formula; symmetry; system; method; remark; result
Cu2Al; I4/mmm; Cu and Al on each other's sites, charge: 0; ML-DFT (r2SCAN); -; E_f (close antisite pair) 0.78 eV
Li2UN2; P-3m1; -; ML-DFT (r2SCAN); -; formation enthalpy -1.11 eV/atom
Mn2SiO4 olivine; -; neutral O monovacancy, under oxygen-rich conditions; ML-DFT (r2SCAN); -; formation energy E_f 5.58 eV
ZnO/InAs heterostructure (substrate: GaN(0001)); -; -; ML-HSE06 + SOC; this method failed a lab check; ΔE_v (first layer relative to the second layer) -1.13 eV
Zn2TiO4; Fd-3m; -; ML-hybrid DFT (HSE06); -; predicted energy gap 5.15 eV
CsTa(PO4)2; C2/m; (20-1) surface, from the bulk band edges; ML-hybrid DFT (HSE06); -; ionization potential 8.95 eV
Sn(100) coating on Nb2C(01−12) (anti-CdI2 type); -; -; ML-r2SCAN+rVV10; this method failed a lab check; W_sep 2.75 J m-2
PtGa2/O-terminated diamond(001); -; -; ML-DFT (r2SCAN); -; interface energy E_int -1.99 J m-2
ScTe; Fm-3m; -; ML-DFT (PBEsol); -; ρ(300 K) 52 uOhm cm
monolayer PbI2 on Sb(01-12); -; -; ML-r2SCAN+rVV10 with HSE06 band edges; this method failed a lab check; Schottky barrier Φ_n -0.01 eV
C16H12N6O2; C2/c; -; ML-r2SCAN+rVV10; -; bulk elastic modulus 15.2 GPa
Fr2RbH3; I4/mmm; -; ML-DFT (r2SCAN); -; conduction-band effective mass 0.44 m0
SrLaMg2(112) surface; P4/mmm; -; ML-DFT (r2SCAN); -; specific surface energy 0.69 J m-2
Zr4AlC2Se; P-6m2; -; ML-optB86b-vdW; -; formation enthalpy -1.03 eV/atom
body-centered tetragonal In(110)/tetragonal TiAl(101); -; -; ML-r2SCAN+rVV10; this method failed a lab check; W_sep 2.00 J m-2
Bi2Ir2O7; Fd-3m; Bi and Ir on each other's sites, charge: 0; ML-DFT (r2SCAN); -; E_f (close antisite pair) 2.62 eV
Ba9Y6Ti8Pt12S5; Immm; -; ML-DFT (r2SCAN); -; predicted energy gap 0.00 eV
cubic C(100) with a cubic SrF2(110) overlayer; -; -; ML-r2SCAN+rVV10 with HSE06 band edges; -; ΔE_v (film relative to the substrate) -2.20 eV
K4TeO5; I4; -; ML-TASK; -; predicted energy gap 3.47 eV
tetragonal Sn(100)/tetragonal Tb2O2Te(101), lattice match 2; -; -; ML-r2SCAN+rVV10; this method failed a lab check; W_sep 0.72 J m-2
GaGeO3; P-31m; Bi on the Ge site; an ML model of the study of a defect (r2SCAN, against HSE06's band edges); further charges may be stable; defect formation energy (DFE) with E_F at the center of the band gap, under defect-favoring growth conditions 2.38 eV
β-AlIn0.25Ga0.75O3/β-Al1.5Ga0.5O3 heterostructure (substrate: β-Ga2O3(010)); -; -; an ML model of a dielectric-dependent hybrid + SOC; this method failed a lab check; ΔE_v (first layer relative to the second layer) 0.05 eV
Ni/Ge(001); -; -; ML-r2SCAN with HSE06 band edges; this method failed a lab check; Schottky barrier Φ_n 0.59 eV
a-Hf0.9Ho0.1O1.19N0.51/4H-SiC insulator-semiconductor interface; -; -; ML-r2SCAN with hybrid band edges; "a learned potential made the glass; this method failed a lab check; 4f levels left out"; conduction band offset (CBO, barrier for electrons) 0.14 eV